Within ML-DFT-r2SCAN, Cu5Zn2 [C2/m] is found to have a states at the Fermi level of 0.27 per eV per atom. Within ML-DFT-r2SCAN, a V_Sc (q = 0) center in NbScGe [Pnma] (Sc-rich limit) is found to have a change of net moment of -0.4 μB. Within ML-DFT-r2SCAN, ZnMg4BaSi2 [P4/mmm] is found to have an elastic constant (C33) of 94 GPa. Within ML-r2SCAN with HSE06 band edges, the VZn3/AlSb(001) contact (remark: this method failed a lab check) is found to have a hole barrier of 0.5 eV. Within ML-DFT-r2SCAN, potassium cuprate(III) [Cmcm] (at 300 kelvin) is found to have a median speed (heat carriers) of 3.8 km/s. Within ML-DFT-r2SCAN, potassium tellurite [P21/c] is found to have an elastic constant (C12) of 18 GPa. Within ML-DFT-r2SCAN, Ni3Al7 [Im-3m] is found to have an estimated band gap with spin-orbit coupling of 0.0 eV. Within ML-DFT-r2SCAN, AuSc3O [P4/mbm] is found to have a mean sound speed of 3.6 km/s.